Machine-learning estimates, not calculations

When Ge on Zn's site next to Mg on Zn's site in wurtzite ZnO (space group P63mc) is calculated with ML-predicted HSE06 (remark: shallow levels aren't counted), the +1/0 level relative to the VBM is 2.53 eV.
When Zr_int carrying total charge +2 in WSe2 (space group P63/mmc) (bulk 2H) is calculated with surrogate r2SCAN, the hopping barrier for long-range diffusion is 1.73 eV.
We ran estimated r2SCAN on Y-site Li with an adjacent Y vacancy [-5] in YOF (space group R-3m) (rhombohedral) and found that its migration enthalpy is 2.38 eV.
When Mg substituting for Al directly beside the Fe_Al substitutional defect in wurtzite AlN is calculated with estimated HSE06, the complex binding energy, Fe_Al(0) + Mg_Al(-1) → Fe_Al–Mg_Al(-1) is 0.08 eV.
We ran ML-HSE06 on the Al-on-Si substitution adjacent to substitutional K on the Si site in β-Si3N4 (space group P63/m) and found that its energy gain upon Al_Si(0) + K_Si(+1) → Al_Si–K_Si(+1) is 0.9 eV.
When W substituting for Zr paired with a single Cr interstitial at nearest-neighbour distance in monoclinic ZrO2 is calculated with ML-predicted HSE06 (remark: shallow levels aren't counted), the +5/+4 level relative to the VBM is 1.4 eV.
We ran ML-predicted HSE06 on C substituting for P adjacent to one Ni atom in an interstitial position in zinc-blende InP (space group F-43m) (remark: shallow levels aren't counted) and found that its ε(0/-1) measured down from the conduction band edge is 0.57 eV.
When the Ga_Mg-Zn_Mg complex in MgO (space group Fm-3m) is calculated with surrogate HSE06, the complex binding energy for total charge +1 is 0.09 eV.
When indium substituting for germanium paired with lanthanum on the germanium site in germanium is calculated with surrogate HSE06, the binding energy in the neutral charge state is 1 eV.
When Fe in interstitial configuration in the 0 charge state in C (diamond-cubic) is calculated with surrogate r2SCAN, the migration barrier is 1.28 eV.
We ran ML-HSE06 on Li at an interstitial site immediately neighbouring a single Cl atom replacing N in wurtzite GaN and found that its binding energy, neutral complex from neutral partners is 0.22 eV.
When the Se_F substitutional defect next to the Se_F substitutional defect in fluorite CaF2 is calculated with ML-estimated HSE06, the binding energy (positive if they attract) (between neutral defects) is 2.21 eV.
We ran ML-HSE06 on fluorine replacing an oxygen atom next to tellurium in place of one oxygen atom in quartz-type GeO2 (remark: shallow levels aren't counted) and found that its +2/+1 thermodynamic level (from VBM) is 1.04 eV.
We ran ML-HSE06 on N in place of one O atom next to a Cu_i interstitial in α-quartz SiO2 (remark: shallow levels aren't counted) and found that its energy of the +2/+1 transition above the valence band top is 0.73 eV.
When the Mn_i-N_i pair in silicon is calculated with ML-estimated HSE06, the complex binding energy, Mn_i(+1) + N_i(-1) → Mn_i–N_i(0) is 2.37 eV.
When the Ca_Zn-Fe_Zn pair in InGaZnO4 (space group P2/m) (an ordered alloy) is calculated with ML-predicted HSE06 (remark: shallow levels aren't counted), the E(+2/+1) − E_VBM is 0.07 eV.
We ran ML-predicted HSE06 on W on the B sublattice with one Y atom in place of a host B atom as its nearest neighbour in bulk hexagonal BN (remark: shallow levels aren't counted) and found that its ε(+1/0) − E_V is 3.66 eV.
We ran ML-r2SCAN on Ca in interstitial configuration, q = +2 in bulk 2H-MoS2 and found that its hopping barrier for long-range diffusion is 1.41 eV.
When the Si_Al-Na_i complex in θ-Al2O3 is calculated with ML-predicted HSE06 (remark: shallow levels aren't counted), the ε(+2/0) above the valence band maximum is 5.27 eV.
We ran estimated HSE06 on one Mo atom in place of a host Ga atom and one Li atom in place of a host Ga atom on neighbouring sites in β-Ga2O3 (remark: shallow levels aren't counted) and found that its transition level above valence band (0/-1) is 2.91 eV.
We ran estimated HSE06 on the N_O-Y_Sn pair in tetragonal SnO and found that its pair binding energy at total charge 0 is 0.33 eV.
We ran ML-estimated HSE06 on the Ca_Hf-N_i pair in HfZrO4 (space group Pc) (an ordered alloy) (remark: shallow levels aren't counted) and found that its E(-1/-3) − E_VBM is 2.98 eV.
We ran ML-predicted HSE06 on the Mo_In-N_i complex in bixbyite In2O3 and found that its binding energy (positive if they attract) (Mo_In(+2) + N_i(-1) → Mo_In–N_i(+1)) is 1.86 eV.
We ran surrogate HSE06 on the nearest-neighbour pair of interstitial O and In at a site normally held by Al in rhombohedral LaAlO3 (space group R-3c) and found that its fixed-charge binding energy for In_Al(0) + O_i(+2) → In_Al–O_i(+2) is 0.18 eV.